At the ML-r2SCAN+rVV10 and r2SCAN level, C$_{3}$H$_{4}$N$_{4}$O [P6$_{3}$/mmc, no. 194] shows a second-order elastic constant C$_{44}$ of 4 GPa. At the ML-DFT-r2SCAN level, EuMn4Al8 [I4/mmm] shows a second-order elastic constant C$_{44}$ of 70 GPa. According to ML-DFT-r2SCAN, B1 La1 Pd2 Sn2 [P4/mmm, no. 123] has a second-order elastic constant C$_{44}$ of 39 GPa. According to ML-DFT-r2SCAN, Ag2 Fe3 Pd3 [Pmmm, no. 47] has a second-order elastic constant C$_{44}$ of 75 GPa. According to ML-DFT-r2SCAN, Ni2 P1 Sb1 Sr2 [P-6m2, no. 187] has a second-order elastic constant C$_{44}$ of 34 GPa. According to ML-DFT-r2SCAN, Cu1 Ge1 Na2 [Cmcm, no. 63] has a second-order elastic constant C$_{44}$ of 18 GPa. At the ML-DFT-r2SCAN level, ordered AgSe$_{0.5}$S$_{1.5}$ [Cc, no. 9] shows a second-order elastic constant C$_{44}$ of 13 GPa. At the ML-DFT-r2SCAN level, Rh1 Ta1 Ti3 [C2/m, no. 12] shows a second-order elastic constant C$_{44}$ of 64 GPa.